## B-terminated MoB₂(0001)/Mo(110) interface
ML-r2SCAN+rVV10 results
remark: this method failed a lab check
ideal work of separation: 5.35 J/m²

## ZnO(112̄0)/Ru(0001) interface
ML-r2SCAN+rVV10 results
remark: this method failed a lab check
ideal work of separation: 1.85 J/m²

## LaPO₄(001)/Mo(110) interface
ML-r2SCAN+rVV10 results
remark: this method failed a lab check
ideal work of separation: 1.14 J/m²

## Pd₂Si(112̄1)/Cr(110) interface
ML-r2SCAN+rVV10 results
remark: this method failed a lab check
ideal work of separation: 3.70 J/m²